Estimates, from a fitted model

For each compound: ML-estimated band gap energy [eV]; ML-estimated Young's modulus [GPa]
Rb₀.₄Cs₀.₆DyS₂ (No. 166): 3.7, 69
Zn₀.₅₇Cd₂.₄₃P₂: 0.8, 68
H₂WBr₆: 1.6, 18
K₀.₉Rb₀.₁SrPS₄: 3.8, 31
Lu₁₃S₁₇Br₃ (No. 173): 3.1, 80
SmP₄O (No. 216): 1.0, 100
K4V2S11: 1.8, 23
CeH₃C₃N₆ (No. 160): 3.4, 56